Estimated by a model fitted to DFT

a film of cubic Pd3Sn(100) on cubic ScSb(100) was studied in estimated r2SCAN+rVV10, where its separation work equals 3.05 J/m².
Within estimated r2SCAN+rVV10, Re(0001) on B-ended ScB2(11−21) (aluminium diboride structure) (remark: this method has passed no lab check, and failed one on pairs that react) is found to have an ideal work of separation (W_sep) of 4.77 J/m².
a film of rhombohedral LiCoO2(10-14) on perovskite PrScO3(100) was studied in estimated r2SCAN+rVV10, where its separation work equals 1.63 J/m².
a film of hexagonal Re(10-10) on tetragonal AcOCl(001) was studied in estimated r2SCAN+rVV10 (remark: this method failed a lab check: work of separation), where its separation work equals 0.86 J/m².